# Estimates from a network trained on simulations for possibly hypothetical materials (not calculations)

ML-r2SCAN with HSE06 band edges gives a Nb₃Rh contact on ZnO(0001) (remark: this method failed a lab check) a φBn of -0.66 eV.
ML-r2SCAN with HSE06's shift gives amorphous scandium hafnium tantalum oxide (Hf/(Sc+Hf+Ta) = 0.34, Ta/(Sc+Hf+Ta) = 0.31) (remark: a learned potential made the glass; this method failed a lab check) a predicted Tauc optical gap of 4.96 eV.
ML-r2SCAN+rVV10 predicts that two-layer GeBr₂ (remark: this method failed a lab check) has a work of separation W_sep of 0.206 J/m².
ML-HSE06 hybrid DFT predicts that Al2ZnFe2O7 in Pc has a predicted energy band gap of 3.78 eV.
ML-r2SCAN meta-GGA predicts that monoclinic RuP₃S₉ in C2/c has an enthalpy of formation of -0.27 eV atom⁻¹.
ML-r2SCANh gives hexagonal CuB₃₁H₃₁I in P6̄ an enthalpy of formation of -0.15 eV atom⁻¹.
ML-r2SCAN+rVV10 gives Cd(0001) on WSi2(101) (molybdenum disilicide structure) (remark: this method failed a lab check) a W_sep of 1.52 J/m².
ML-r2SCAN+rVV10 with HSE06 band edges gives Au(110)/Rb₂PbCl₆(110) (remark: this method failed a lab check) a φBn of 0.01 eV.